Q: What does ML-r2SCAN meta-GGA give for AlZn<sub>5</sub>Pt<sub>6</sub> (#71)?
A: The v<sub>F</sub>,rms is 11.8 ×10⁵ m/s.

Task: estimate the ML-r2SCAN meta-GGA result for W<sub>6</sub>Cr<sub>5</sub>Ti (#71).
Answer: v<sub>F</sub>,rms 5.44 ×10⁵ m/s

Q: What does ML-r2SCAN meta-GGA give for Ni<sub>4</sub>CrMg<sub>2</sub>La<sub>13</sub> (#11)?
A: The v<sub>F</sub>,rms is 1.90 ×10⁵ m/s.

Q: What does ML-r2SCAN meta-GGA give for IrNiAs<sub>6</sub> (#148)?
A: The v<sub>F</sub>,rms is 3.63 ×10⁵ m/s.

Task: estimate the ML-r2SCAN meta-GGA result for FeGaZnNb (#119).
Answer: v<sub>F</sub>,rms 2.92 ×10⁵ m/s

Q: What does ML-r2SCAN+rVV10 give for Bi<sub>2</sub>Co<sub>4</sub>F (#139)?
A: The v<sub>F</sub>,rms is 3.46 ×10⁵ m/s.

Task: estimate the ML-r2SCAN meta-GGA result for MgMn<sub>4</sub>CuSi<sub>6</sub>Ru<sub>2</sub> (#189).
Answer: v<sub>F</sub>,rms 2.66 ×10⁵ m/s

Q: What does ML-r2SCAN meta-GGA give for Ir<sub>3</sub>Cd<sub>2</sub>ScMg<sub>3</sub> (#194)?
A: The v<sub>F</sub>,rms is 5.51 ×10⁵ m/s.

Task: estimate the ML-r2SCAN meta-GGA result for In<sub>4</sub>Rh<sub>5</sub>Zr (#123).
Answer: v<sub>F</sub>,rms 4.48 ×10⁵ m/s

Task: estimate the ML-r2SCAN meta-GGA result for Cu<sub>3</sub>CoSr<sub>2</sub>Ge<sub>4</sub> (#115).
Answer: v<sub>F</sub>,rms 5.06 ×10⁵ m/s

Q: What does ML-r2SCAN meta-GGA give for ZrCrCo<sub>6</sub>GePt (#51)?
A: The v<sub>F</sub>,rms is 2.14 ×10⁵ m/s.

Task: estimate the ML-r2SCAN meta-GGA result for Au<sub>2</sub>NiS<sub>2</sub> (#8).
Answer: v<sub>F</sub>,rms 2.93 ×10⁵ m/s